ML-r2SCAN meta-GGA gives the (121) surface of FeNi4 (I4/m) a ΔE_ads(OH) at the r²SCAN level of -0.51 eV.

an ML model of the study of adsorption in HSE06 (starting from r2SCAN's structures) gives the (31-2) surface of NbCu12NiO16 (C2/m) a HSE06 ΔE_ads(F) of 0.59 eV.

ML-r2SCAN meta-GGA gives the (112) surface of CIn3 (I4/mmm) a ΔE_F* (r2SCAN) of -0.84 eV.

ML-RPBE gives an O12 Si3 W2(111) slab (P213) an energy of nitrogen adsorption with the revised Perdew–Burke–Ernzerhof (RPBE) functional of 1.39 eV.

an ML model of the study of adsorption in HSE06 (starting from r2SCAN's structures) predicts that the (010) face of thallium lead selenide (TlPbSe2) (Pmmn) has a HSE06 ΔE_ads(H) of -0.06 eV.

ML-RPBE gives a Heusler MgNi2Sn(110) slab a DFT-RPBE CH3 adsorption energy of 0.92 eV.

ML-RPBE predicts that the (112) face of Li-Pt-Ga compound LiPt2Ga (I4/mmm) has a DFT-RPBE COOH adsorption energy of -0.72 eV.

ML-r2SCAN meta-GGA gives an ordered ZnInAgTe0.75Se2.25(131) slab (Cc) a ΔE_N* (r2SCAN) of 2.17 eV.

ML-r2SCAN meta-GGA predicts that the (10-10) surface of PtTa3N2 (P63/mmc) has a ΔE_H* (r2SCAN) of -0.95 eV.

an ML model of the study of adsorption in HSE06+D4 (starting from r2SCAN+rVV10's structures) gives the (01-12) face of nickel scandium oxide (NiSc3O6) (R3) an E_ads of CO (HSE06+D4) of -0.95 eV.

an ML model of the study of adsorption in HSE06 (starting from r2SCAN's structures) predicts that the (021) surface of Hf2Cr4Ge5 (Ibam) has a HSE06 ΔE_ads(N) of -1.26 eV.

ML-RPBE gives the (001) face of barium indium oxide (Ba7In3O2) (I4/mmm) an energy of nitrogen adsorption with the revised Perdew–Burke–Ernzerhof (RPBE) functional of -0.17 eV.

ML-r2SCAN meta-GGA predicts that the (101) face of Y-Au-Ni compound YAu2Ni (Pnma) has a ΔE_Cl* (r2SCAN) of -2.37 eV.

ML-RPBE gives the (104) face of aluminum titanium vanadium selenide (AlTi2V2Se3) (P4/mmm) an energy of hydrogen adsorption with the revised Perdew–Burke–Ernzerhof (RPBE) functional of -0.45 eV.

an ML model of the study of adsorption in HSE06+D4 (starting from r2SCAN+rVV10's structures) predicts that the (11-22) face of Hf-Th-Zr compound Hf4Th3Zr2 (P6/mmm) has an E_ads(O) from HSE06+D4 of -3.51 eV.

ML-r2SCAN meta-GGA predicts that the (100) surface of Ta2Cr3Zn4 (P21/c) has a ΔE_H* (r2SCAN) of -0.63 eV.

ML-r2SCAN meta-GGA gives the (31-1) face of scandium molybdenum carbide (Sc2Mo2C3) (C2/m) a ΔE_O* (r2SCAN) of -2.28 eV.

an ML model of the study of adsorption in HSE06+D4 (starting from r2SCAN's structures) gives the (130) face of vanadium telluride (VTe5) (Cmcm) an E_ads(N) from HSE06+D4 of 1.59 eV.

ML-BEEF-vdW, on RPBE's structures gives the (0001) face of chromium molybdenum manganese carbide (CrMoMnC) (P-3m1) an E_ads(H) from BEEF-vdW of -0.67 eV.

an ML model of the study of adsorption in HSE06 (starting from r2SCAN's structures) predicts that the (001) face of barium yttrium nickel phosphide (BaYNi4P4) (P4/mmm) has a HSE06 ΔE_ads(H) of -0.01 eV.

ML-RPBE predicts that the (103) face of calcium germanide (Ca5Ge3) (I4/mcm) has a DFT-RPBE OH adsorption energy of -2.23 eV.

an ML model of the study of adsorption in HSE06+D4 (starting from r2SCAN+rVV10's structures) gives the (201) face of chromium cobalt boride (Cr2CoB2) (P4/mbm) an E_ads(S) from HSE06+D4 of -2.46 eV.

ML-r2SCAN meta-GGA predicts that the (011) surface of HfYO (P21/c) has a ΔE_S* (r2SCAN) of -3.88 eV.

ML-RPBE predicts that the (0001) face of Hg-Hf-Ti compound HgHfTi2 (P-3m1) has an energy of oxygen adsorption with the revised Perdew–Burke–Ernzerhof (RPBE) functional of -0.53 eV.